| Compound | Space group | System | Method | Remark | Result |
|---|---|---|---|---|---|
| Cu12Ag2PdRh | P4/nmm | - | ML-DFT (r2SCAN) | - | plasma frequency 5.84 eV |
| melt-quenched amorphous As16Sb30Te54 | - | - | ML-r2SCAN+rVV10 | a learned potential made the glass | density 5.75 g/cm³ |
| SrFe2Te3As4 | P2/m | - | ML-DFT (r2SCAN) | without LO-TO splitting | highest zone-center phonon frequency 266 cm⁻¹ |
| K4Sr3CaBi4(100) | P21 | - | ML-r2SCAN+rVV10 | - | surface energy 0.42 J/m² |
| Ca2OSn | I4/mmm | Sn and O on each other's sites, charge: 0 | ML-DFT (r2SCAN) | - | energy to exchange two nearby atoms 5.47 eV |
| La2Sn5 contact on c-BN(001) | - | - | ML-r2SCAN with HSE06 band edges | this method failed a lab check | electron barrier 3.68 eV |
| Al0.5Ga0.5As0.5625Sb0.4375/Ge0.9375Sn0.0625 on GaAs(001) | - | - | ML-HSE06+SOC | this method failed a lab check | hole barrier from the first layer into the second -0.41 eV |
| BaNi5O6 | R-3m | - | ML-r2SCAN+U | - | shear modulus 63 GPa |
| Pb(111) on BaO(110) (rock salt structure) | - | - | ML-r2SCAN+rVV10 | this method failed a lab check | work of separation 0.84 J/m² |
| BaMg2V2O8 | R-3 | C at the O position (C_O) | ML-DD-RSH-CAM | further charges may be stable | transition level above valence band (0/-1) 4.74 eV |
| ZnS1−xTex (x = 0.4375)/Al0.625Ga0.375As0.8125P0.1875 heterojunction, strained to GaAs (001) | - | - | ML-HSE06+SOC | this method failed a lab check | hole barrier from the first layer into the second -0.11 eV |
| RbSbClF3 | P-1 | F monovacancy (V_F) | ML-hybrid DFT (HSE06) | further charges may be stable | transition level above valence band (0/-1) 3.44 eV |
| melt-quenched amorphous Zn0.66Hf0.26Si0.08O0.816N0.35 | - | - | ML-r2SCAN with HSE06's shift | a learned potential made the glass; this method failed a lab check | predicted Tauc gap 2.98 eV |
| Ti3Hf2B4N3 | P63/mmc | (10-18) surface | ML-DFT (r2SCAN) | - | work function 3.78 eV |
| NiAl2H8 | C2/c | at 300 K | ML-r2SCAN+U+rVV10 | - | isotopically pure lattice thermal conductivity 6.7 W/(m K) |
| Bi6Sb9Ru5 | I-43m | - | ML-DFT (r2SCAN) | - | formation energy -0.13 eV per atom |
| Zr2CoP(001) | P21/m | - | ML-DFT (r2SCAN) | - | surface energy 1.86 J/m² |
| interface between Ga3Mg and Al2O3 | - | - | ML-DFT (r2SCAN) | a learned potential made the glass | unrelaxed work of separation 1.35 J/m² |
| Sc2Sn3TeO12 | Cmmm | - | ML-DFT (r2SCAN) | - | bulk modulus 197 GPa |
| HgCd2S3 | P-3m1 | interstitial S (S_i), at the chemical potential limit most favorable to the defect | ML-r2SCAN with HSE06 band edges | further charges may be stable | formation energy with Fermi level in mid gap 1.14 eV |
| rock-salt NaI(100)/tetragonal AlInAs2(001) [zincblende (100)] interface | - | - | ML-r2SCAN+rVV10 with HSE06 band edges | - | valence offset (film less substrate) -1.81 eV |
| PdGa contact on c-BN(001) | - | - | ML-r2SCAN with HSE06 band edges | this method failed a lab check | electron barrier 3.21 eV |
| Zn2Os3O8 | C2/m | - | ML-DFT (r2SCAN) | - | bulk modulus 155 GPa |
| Sr7Hf4MgZr4O24 | P-1 | - | ML-DFT (r2SCAN) | - | electronic permittivity 4.16 |
| As(0001)/ML MoSSe (S side down) | - | - | ML-r2SCAN+rVV10 | - | unrelaxed work of separation 0.28 J/m² |
| GaN covered by Zn0.8Er0.2O2.1 | - | - | ML-r2SCAN with hybrid band edges | a learned potential made the glass; this method failed a lab check; 4f levels left out | electron barrier 0.58 eV |
| orthorhombic Cu2SnTe3(010)/cubic LaP(100) interface | - | - | ML-r2SCAN+rVV10 | this method failed a lab check | work of separation 0.70 J/m² |
| GaAs1−xSbx (x = 0.5625)/HgxCd1−xSe (x = 0.6875) heterojunction, strained to Al0.5625Ga0.4375Sb (001) | - | - | ML-HSE06+SOC | this method failed a lab check | hole barrier from the first layer into the second 0.71 eV |
| Ba3Cr2TaO9 | P63mc | - | ML-hybrid DFT (HSE06) | - | electronic permittivity 5.34 |
| Ca6GaN5 | P63/mcm | Y on Ca's site, in the growth that favours it most | ML-r2SCAN with HSE06 band edges | further charges may be stable | formation energy with Fermi level in mid gap -0.48 eV |
| Fd-3m MgCu2(100) on I-42d CuGaSe2(101), fit 2 | - | - | ML-r2SCAN+rVV10 | this method failed a lab check | work of separation 1.54 J/m² |
| amorphous Ta36In31Al24Mn9 oxide | - | - | ML-DFT (r2SCAN) | a learned potential made the glass | static dielectric constant 15.0 |